* face-centered cubic platinum, dilute limit of Mo doping: ML-DFT-r2SCAN ΔH_sol (elemental solute reference) -1.81 eV
* AgNbO3/BaxSr1−xZrO3 (x = 0.5) interface, strained to SrHfO3 (001): an ML model of a dielectric-dependent hybrid + SOC (remark: this method failed a lab check) valence band offset (AgNbO3 relative to Ba0.5Sr0.5ZrO3) 1.19 eV
* Mn8Ga12O25 (Cm, monoclinic): ML-r2SCAN+rVV10 shear modulus of elasticity 61 GPa
* Co4Al (R-3m), (0001) surface: ML-DFT-r2SCAN workfunction 4.50 eV
* Fm-3m Cu (100)/Ibam SiSe2 (010): ML-r2SCAN+rVV10 with HSE06 band edges (remark: this method failed a lab check) n-type Schottky barrier height 0.59 eV
* Cu76Ta16B8 glass: ML-DFT-r2SCAN (remark: a learned potential made the glass) formation energy per atom 0.10 eV per atom
* Sr3Mg4RhO24 (Pmm2, orthorhombic): ML-r2SCAN+rVV10 effective mass of electrons 10.4 m₀
* a-HfO2 with a Fe3Ba metal gate: ML-DFT-r2SCAN (remark: a learned potential made the glass; this method failed a lab check) effective work function of the metal on the dielectric 3.32 eV
* TaPd2Ag (I4/mmm, tetragonal), (0 0 1) facet: ML-DFT-r2SCAN workfunction 4.19 eV
* RbSmV3PO12 (C2/c, monoclinic), (1 1 -1) facet, from the bulk band edges: ML-DFT-HSE06 (remark: 4f levels left out) VBM depth below vacuum 8.64 eV
* GdY2Nb3O12 (Pbcn, orthorhombic), (1 1 0) facet: ML-DFT-r2SCAN surface energy γ 1.13 J/m2
* AmSc12B3S11 (P-31c), (10-12) surface: ML-DFT-r2SCAN workfunction 3.29 eV
* ZrSc5Fe4ReN (C2, monoclinic): ML-DFT-r2SCAN free-carrier plasma frequency 1.57 eV
* beryllium telluride (F-43m, cubic), Co at an interstitial site (Co_i): an ML model of the study of a defect (r2SCAN+rVV10, against HSE06's band edges) (remark: further charges may be stable) energy of formation of the defect with the Fermi energy at the gap centre, in the growth limit that favours it 2.75 eV
* a-HfO2 with a LaZr metal gate: ML-DFT-r2SCAN (remark: a learned potential made the glass) ideal work of separation with unrelaxed surfaces 3.02 J/m2
* K2Pt(SeO4)2 (P-1): ML-DFT-r2SCAN high-frequency dielectric constant 2.86
* InxGa1−xAs (x = 0.8125)/ZnS1−xSex (x = 0.75) interface, strained to InP (001): ML-HSE06 + SOC (remark: this method failed a lab check) valence band offset (In0.8125Ga0.1875As relative to ZnS0.25Se0.75) 0.83 eV
* NaPr(SeO4)2 (P-1), Sn on O's site: ML-r2SCAN with HSE06 band edges (remark: further charges may be stable; 4f levels left out) (+/0) thermodynamic transition level above the valence band edge 3.26 eV
* C2/m MnPS3 (001)/Fd-3m La2Hf2O7 (110) junction: ML-r2SCAN+rVV10 (remark: this method failed a lab check) ideal work of separation 0.30 J/m2
* La (001) deposited on WO3 (001): ML-r2SCAN+rVV10 (remark: this method failed a lab check) ideal work of separation 3.60 J/m2
* La2InTe (P4/mmm, tetragonal): ML-r2SCAN+rVV10 predicted energy band gap 0.00 eV
* Ga7BN8 (R3c): ML-DFT-r2SCAN static dielectric constant ε0 10.9
* ZnSnNa2 (I-42d, tetragonal): ML-evGW0 predicted energy band gap 0.58 eV
* Ba7Re2HgPtO18 (P4mm): ML-DFT-HSE06 predicted energy band gap 1.48 eV